ML estimates for real and hypothetical materials (not simulated directly):

Within ML-r2SCAN+rVV10 with HSE06 band edges, a substitutional Mg impurity at the In site (MgIn) in In2Ba3P4 (Pnnm) (remark: further charges may be stable) is found to have a transition level ε(0/-) measured from the VBM of 0.0 eV.
Within ML-HSE, a substitutional Mg impurity at the Y site (MgY) in YF3 (P63/m) (remark: further charges may be stable) is found to have a transition level ε(0/-) measured from the VBM of 1.8 eV.
Within ML-r2SCAN with HSE06 band edges, a substitutional Co impurity at the Sb site (CoSb) in BaSb2O6 (P-31m) (remark: further charges may be stable) is found to have a transition level ε(0/-) measured from the VBM of 2.5 eV.
Within ML-r2SCAN+rVV10 with HSE06 band edges, As on Te's site in Cu2HgSiTe2Se2 (C2) (remark: further charges may be stable) is found to have a transition level ε(0/-) measured from the VBM of 0.0 eV.
A Gd-on-Nb antisite defect (GdNb) in fergusonite NbGdO4 was studied in ML-HSE (remark: further charges may be stable), where its transition level ε(0/-) measured from the VBM equals 0.9 eV.
A substitutional Sr impurity at the Rb site (SrRb) in TlRb2BO3 (P213) was studied in ML-HSE (remark: further charges may be stable), where its transition level ε(0/-) measured from the VBM equals 3.6 eV.
A F self-interstitial (F_i) in HfF4 (P21/c) was studied in ML-r2SCAN with HSE06 band edges (remark: further charges may be stable), where its transition level ε(0/-) measured from the VBM equals 2.6 eV.
Within ML-DD-RSH-CAM, a substitutional Li impurity at the Cd site (LiCd) in Ga2CdTe4 (I-4) (remark: further charges may be stable) is found to have a transition level ε(0/-) measured from the VBM of 0.1 eV.